Crystal & Space group & Method & Remark & Result \\
\hline
NaTmZrSe$_{4}$ & #13 & ML-DFT (r2SCAN) & - & bulk modulus 33.9 GPa \\
ZnMgS (6.25% Zn)/Al$_{0.6875}$Ga$_{0.3125}$As$_{0.375}$P$_{0.625}$ heterojunction, coherently strained to (001)-oriented In$_{0.125}$Ga$_{0.875}$As & - & ML-HSE06 + SOC & this method failed a lab check & hole barrier from the first layer into the second -1.99 eV \\
La$_{3}$Au$_{10}$Si$_{5}$ & #155 & ML-DFT (r2SCAN) & - & formation energy -0.58 eV per atom \\
IrSn$_{2}$/AlGaN$_{2}$(0001) & - & ML-r2SCAN with HSE06 band edges & this method failed a lab check & electron barrier 1.57 eV \\
Ba3Al2F12 & Pnnm & ML-DFT (r2SCAN) & - & predicted band gap 7.71 eV \\
amorphous Se63Ta32Mg5 oxide & - & ML-DFT (r2SCAN) & a learned potential made the glass & predicted gap with tail states 3.17 eV \\
Ca$_{3}$AsN(100) [Pnma]/CdCl$_{2}$(0001) [R$\bar{3}$m] heterojunction & - & ML-r2SCAN+rVV10 with HSE06 band edges & - & valence offset (film less substrate) 4.58 eV \\
Mg2RhGa & P4/mmm & ML-DFT (r2SCAN) & - & bulk modulus 84 GPa \\